Surrogate-model predictions

wurtzite GaN (space group P63mc), first-neighbour pair formed by a single Sn atom replacing Ga and an extra N atom between lattice sites | ML-estimated HSE06 (remark: shallow levels aren't counted) | ε(+2/+1) measured down from the conduction band edge: 2.05 eV
bixbyite In2O3 (space group Ia-3), Be occupying one In site and a single N atom replacing O side by side | ML-predicted HSE06 (remark: shallow levels aren't counted) | transition level below conduction band (+4/+3): 1.43 eV
HfO2 (space group Pca21), 1NN complex of the Fe_Hf substitutional defect with Al on the Hf sublattice | ML-estimated HSE06 (remark: shallow levels aren't counted) | energy of the -1/-2 transition below the conduction band bottom: 4.44 eV
hafnon, HfSiO4, complex of silver at a silicon site and tantalum at a hafnium site | estimated HSE06 (remark: shallow levels aren't counted) | energy of the +1/0 transition below the conduction band bottom: 6.2 eV
BN (space group F-43m), Be on B's site next to interstitial Cl | ML-estimated HSE06 (remark: shallow levels aren't counted) | E_C − ε(0/-1): 1.12 eV
α-Al2O3, nearest-neighbor pair of interstitial oxygen and calcium substituting for aluminum | ML-HSE06 (remark: shallow levels aren't counted) | transition level below conduction band (+2/+1): 7.75 eV
3C-SiC (space group F-43m), complex of chlorine on the carbon site and a nitrogen interstitial | surrogate HSE06 (remark: shallow levels aren't counted) | E_C − ε(+1/0): 0.2 eV
hexagonal La2O3, C on O's site next to Mg on La's site | ML-predicted HSE06 (remark: shallow levels aren't counted) | E_C − ε(-1/-2): 1.78 eV
baddeleyite (ZrO2), Sn_Zr-Ta_Zr complex | estimated HSE06 (remark: shallow levels aren't counted) | distance of the +1/-1 level below the conduction band: 1.21 eV